Estimates, from a fitted model

compound | ML-estimated shear modulus G [GPa]
Nd2Zr, 19.9
Ba<sub>2.99</sub>Mg<sub>0.01</sub>Fe<sub>1.9</sub>Ga<sub>0.1</sub>Si<sub>3</sub>O<sub>12</sub>, 42.5
Ti<sub>2</sub>N<sub>2</sub>O, 90
SrCo<sub>2</sub>, 25.3
Ni<sub>3.04</sub>Al<sub>0.88</sub>Ta<sub>0.0776</sub>Nb<sub>0.0024</sub>, 81
Ru<sub>5</sub>Ir, 196
ordered CsI<sub>0.4</sub>Cl<sub>0.6</sub>, 8.4
TaCoO4, 99
In<sub>0.8</sub>Al<sub>0.2</sub>Sb, 23.9
Gd<sub>2</sub>W, 31.0
Ca<sub>3</sub>In<sub>2</sub>Ge<sub>3</sub>O<sub>12</sub>, 67
CaLa<sub>2</sub>Zn<sub>2</sub>O<sub>6</sub>, 60
HfO (Fm-3m), 110
GeAl<sub>3</sub>, 33.5
ZrZnNi2Sb2, 49.3
B<sub>2</sub>Sn, 91